Estimates for ideal, clean interfaces

When a Fm-3m PtSn2 (111)/Pm-3m YAg (111) junction is calculated with surrogate r²SCAN+rVV10, the work of separation per unit area is 2.3 J/m2.
We ran surrogate r²SCAN+rVV10 on a P6_3mc CdBr2 (0001)/P-3m1 CaCd2As2 (0001) junction and found that its work of separation per unit area is 0.3 J/m2.
When a Pnma Co2Si (100)/R-3m SrCN2 (11-20) junction is calculated with surrogate r²SCAN+rVV10 (remark: this method failed a lab check: work of separation), the work of separation per unit area is 1.3 J/m2.
When a P4/mcc NbTe4 (110)/I4/mmm In (110) junction is calculated with surrogate r²SCAN+rVV10, the work of separation per unit area is 0.7 J/m2.
When a R-3m B6O (0001)/Fm-3m Li3Sb (111) junction is calculated with surrogate r²SCAN+rVV10, the work of separation per unit area is 1.5 J/m2.
We ran surrogate r²SCAN+rVV10 on a Fm-3m ZrB12 (100)/Fm-3m Ag (100) junction and found that its work of separation per unit area is 2 J/m2.
When Fm-3m TaC(100) on R-3m As(0001) is calculated with surrogate r²SCAN+rVV10, the work of separation per unit area is 1 J/m2.
When P63/mmc Al5C3N(0001) on R-3 CaSnO3(0001) is calculated with surrogate r²SCAN+rVV10, the work of separation per unit area is 1.1 J/m2.